Approximate values from a learned model for known or invented materials.

ML-r²SCAN run on Ca5P3F (space group I4/mcm) finished: polaron mass for electrons = 1.5 m_0
ML-r2SCAN+rVV10 and r2SCAN run on Ba3Se2Te (space group P-3m1) finished: polaron mass for electrons = 0.6 m_0
ML-r²SCAN run on SrO2 (strontium dioxide) (space group Pnma) finished: polaron mass for electrons = 2.3 m_0
ML-r2SCAN+rVV10 and r2SCAN run on CdSiN3H6I3 (space group C2/c) finished: polaron mass for electrons = 0.6 m_0
ML-r2SCAN+rVV10 and r2SCAN run on AgBi2O3Cl (space group P21/m) finished: polaron mass for electrons = 0.9 m_0
ML-r²SCAN run on MgAs2O6 (space group P42/mnm) finished: polaron mass for electrons = 0.40 m_0
ML-r2SCAN+rVV10 and r2SCAN run on Ga2TeS2 (space group Cc) finished: polaron mass for electrons = 0.29 m_0
ML-r²SCAN run on Sr5As3F (space group I4/mcm) finished: polaron mass for electrons = 0.28 m_0
ML-r²SCAN run on SmAgS2 (space group R-3m) finished: polaron mass for electrons = 1.0 m_0
ML-r²SCAN run on Nb2O5 (diniobium pentoxide) (space group Pbam) finished: polaron mass for electrons = 1.5 m_0
ML-r2SCAN+rVV10 and r2SCAN run on In2Sr2Se5 (space group P-3m1) finished: polaron mass for electrons = 0.16 m_0
ML-r²SCAN run on ZnF2 (space group P42/mnm) finished: polaron mass for electrons = 0.9 m_0
ML-r²SCAN run on KBI4 (space group P4_2/nmc) finished: polaron mass for electrons = 1.8 m_0
ML-r2SCAN+rVV10 and r2SCAN run on K2CdF4 (space group I4/mmm) finished: polaron mass for electrons = 2.0 m_0
ML-r2SCAN+rVV10 and r2SCAN run on ClS2 (space group P2_1) finished: polaron mass for electrons = 2.0 m_0
ML-r²SCAN run on Sc3VZn2O9 (space group Pnnm) finished: polaron mass for electrons = 7 m_0
ML-r²SCAN run on AlTlSiO4 (space group P2/m) finished: polaron mass for electrons = 1.6 m_0
ML-r²SCAN run on UNa2GeO6 (space group P4_2/m) finished: polaron mass for electrons = 14 m_0
ML-r2SCAN+rVV10 and r2SCAN run on Ba3Sn2O5S2 (space group I213) finished: polaron mass for electrons = 0.5 m_0
ML-r2SCAN+rVV10 and r2SCAN run on BiS2 (bismuth disulfide) (space group P2_1) finished: polaron mass for electrons = 0.4 m_0
ML-r2SCAN+rVV10 and r2SCAN run on Li3SbSe4 (space group I-43m) finished: polaron mass for electrons = 0.6 m_0
ML-r2SCAN+rVV10 and r2SCAN run on PtLu6Er6SeCl20 (space group P-1) finished: polaron mass for electrons = 2.7 m_0
ML-r²SCAN run on orthorhombic GaScSr2O5 finished: polaron mass for electrons = 0.7 m_0
ML-r²SCAN run on Ce3Si2Se8I (space group C2/c) finished: polaron mass for electrons = 7 m_0
ML-r²SCAN run on Bi2PrO4Cl (space group P4/mmm) finished: polaron mass for electrons = 0.40 m_0
ML-r2SCAN+rVV10 and r2SCAN run on Li4SrP10 (space group I4/mmm) finished: polaron mass for electrons = 0.9 m_0
ML-r²SCAN run on AgMgSbO4 (space group Imma) finished: polaron mass for electrons = 0.38 m_0
ML-r²SCAN run on Ga3Na4Si3O12I (space group P-43n) finished: polaron mass for electrons = 0.8 m_0
ML-r²SCAN run on VMgLiO4 (space group Pnma) finished: polaron mass for electrons = 14 m_0
ML-r²SCAN run on Ca2SiB2O7 (space group P-421m) finished: polaron mass for electrons = 0.9 m_0
ML-r²SCAN run on ordered Ba0.8Ca0.2SnO3 (space group P4/mmm) finished: polaron mass for electrons = 0.31 m_0
ML-r²SCAN run on Na22Ge4S9 (space group P1) finished: polaron mass for electrons = 0.6 m_0